Surrogate-model predictions

Within ML-estimated HSE06, O at an interstitial site in the first coordination shell of the S_O substitutional defect in monoclinic ZrO2 (remark: shallow levels aren't counted) is found to have a transition level above valence band (+2/0) of 2.54 eV. Within surrogate HSE06, Ta in place of one In atom next to the Ga vacancy in InGaZnO4 in P2/m (an ordered alloy) (remark: shallow levels aren't counted) is found to have a +2/0 level, VBM-referenced of 0.99 eV. The first-neighbour pair formed by one As atom in place of a host In atom and substitutional As on the In site in zinc-blende InP in F-43m was studied in ML-predicted HSE06 (remark: shallow levels aren't counted), where its position of the +1/0 level above the VBM equals 0.91 eV. Within ML-estimated HSE06, the first-neighbour pair formed by one O atom in an interstitial position and Ge on the C sublattice in 4H-SiC (remark: shallow levels aren't counted) is found to have a transition level above valence band (+1/0) of 0.78 eV. The first-neighbour pair formed by a single P atom replacing O and interstitial Ni in monoclinic Ga2O3 was studied in estimated HSE06 (remark: shallow levels aren't counted), where its transition level above valence band (+7/+5) equals 0.83 eV. The 1NN complex of La occupying one Hf site with a single Li atom replacing Hf in monoclinic HfO2 was studied in estimated HSE06 (remark: shallow levels aren't counted), where its transition level above valence band (-2/-4) equals 2.29 eV. Substitutional Mg on the W sublattice next to Si replacing a W atom in 2H-WSe2 was studied in ML-estimated HSE06 (remark: shallow levels aren't counted), where its transition level above valence band (0/-1) equals 0.46 eV. Germanium substituting for oxygen next to lutetium at a germanium site in rutile GeO2 was studied in ML-predicted HSE06 (remark: shallow levels aren't counted), where its location of ε(-2/-3) above the valence band edge equals 3.63 eV.